Machine-learning estimates, not calculations

formula & functional & remark & work of separation [J/m²] \\
\hline
Pm-3n Mo3Ge(100) on R-3m Sb2Te2Se(0001) & estimated r²SCAN+rVV10 & this method failed a lab check: work of separation & 2.07 \\
Fm-3m CeO2(111) on Fm-3m Mg2Ge(111) & estimated r²SCAN+rVV10 & - & 1.22 \\